A neutral Cd vacancy in Ag3MnCd2O6 (C2/m) (Cd-rich) was studied in ML-r²SCAN, where its defect formation energy equals 4.22 eV.

A Mg dopant on a Cu site in AlGaCu2Te4 (I-4) was studied in ML-HSE06 (remark: further charges may be stable), where its (+/0) level relative to the valence band maximum equals 1.55 eV.

Within ML-r2SCAN+U and HSE06, Zr11VO24 (Pmm2) is found to have a low-frequency dielectric constant of 45.7.

The (10-1) face of Cu4Pt3Sc2 (C2/m) was studied in ML-r²SCAN, where its surface formation energy equals 1.64 J/m2.

Within ML-r²SCAN, the (11-2) surface of MnPt2Zn6 (C2/m) is found to have a work function of 4.61 eV.

Within ML-r²SCAN, Co3Fe9Si4CI3 (Pm-3m) is found to have a bulk modulus B of 78 GPa.

Within ML-r2SCAN with HSE06 band edges, the ScAl3/SiGe (110) contact (remark: this method failed a lab check) is found to have an electron Schottky barrier of 0.56 eV.

Within ML-r2SCAN+rVV10, monolayer antimonene contacted by NbN (100) is found to have an energy per unit area to separate the interface into unrelaxed slabs of 1.39 J/m2.